These calculated values have been blurred a little, so none is exact

When palladium hopping between interstitial positions in α-quartz SiO₂ (q=+1, unpaired electrons: 1) is calculated with approximate DFT-r2SCAN, the [0 0 1] migration barrier is 0.55 eV.
When bromine hopping between interstitial positions in rutile GeO₂ (q=-1) is calculated with approximate DFT-r2SCAN, the energy barrier for three-dimensional migration is 1.08 eV.
When Te migration by the vacancy mechanism in InGaAs2 (space group P-4m2) (ordered zinc-blende, on As's site, paired with a vacancy of As, charge +2) is calculated with approximate DFT-r2SCAN (remark: The guest and the vacancy have formal charges of one sign, so they may repel, and be kept together only by the definition; In r2SCAN, at the highest saddle, a mostly filled level lies 0.22 eV above the host's conduction edge, so with that method's gap the defect may not hold this charge there), the E_mig within the (0 0 1) plane is 2.82 eV.
We ran approximate DFT-HSE06 on cobalt hopping between interstitial positions in bulk 2H-WSe₂ (q=0, unpaired electrons: 1) (remark: At the lowest form or the saddle a carrier is only weakly bound, and spreads over much of the supercell) and found that its E_mig within the (0 0 1) plane is 0.05 eV.
When palladium hopping between interstitial positions in diamond-cubic Ge (q=0) is calculated with approximate DFT-HSE06, the energy barrier for three-dimensional migration is 0.02 eV.
When Hf migration by the vacancy mechanism in YOF (space group R-3m) (rhombohedral, on Y's site, paired with a vacancy of Y, charge -2) is calculated with approximate DFT-HSE06, the E_mig within the (0 0 1) plane is 3.09 eV.
When indium hopping between interstitial positions in zinc blende GaP (q=+1) is calculated with approximate DFT-r2SCAN, the energy barrier for three-dimensional migration is 1.24 eV.
We ran approximate DFT-HSE06 on Fe migration by the interstitial mechanism in Y3Al5O12 (space group Ia-3d) (garnet, charge +3, unpaired electrons: 5) and found that its energy barrier for three-dimensional migration is 0.42 eV.